## V2WO6 (#150)
ML-r2SCAN+U results
predicted E_gap: 0.82 eV